Machine-learning estimates for known or invented materials (not calculations).

Calculations on KUBr6 (Cc) with ML-r2SCAN+rVV10 yield a maximum sphere-projected spin moment of 1.18 μB.

Calculations on V2NiPt9 (#123) with ML-r2SCAN yield a maximum sphere-projected spin moment of 1.39 μB.

With ML-r2SCAN, we obtain for NiRh5Ga4 (#123) a maximum sphere-projected spin moment of 1.08 μB.

With ML-r2SCAN, we obtain for GdYNa2Se4 (#35) a maximum sphere-projected spin moment of 7.00 μB.

Calculations on Al15V12Ga6Ru2Pt (#10) with ML-r2SCAN yield a maximum sphere-projected spin moment of 1.46 μB.

With ML-r2SCAN, we obtain for SrPtIrTe6 (#149) a maximum sphere-projected spin moment of 0.31 μB.

Calculations on UGa2Mg3 (#143) with ML-r2SCAN yield a maximum sphere-projected spin moment of 2.42 μB.

With ML-r2SCAN, we obtain for YSnCu4Ga2 (#123) a maximum sphere-projected spin moment of 0.28 μB.

Calculations on Ni3MoO6 (#148) with ML-r2SCAN+U yield a maximum sphere-projected spin moment of 1.63 μB.

With ML-r2SCAN, we obtain for Mo5Li6Al (#71) a maximum sphere-projected spin moment of 0.41 μB.

With ML-r2SCAN+U, we obtain for natrochalcite-type RbCu2H3S2O10 a maximum sphere-projected spin moment of 0.76 μB.

Calculations on CaCuTeO5 (#15) with ML-r2SCAN+U yield a maximum sphere-projected spin moment of 0.72 μB.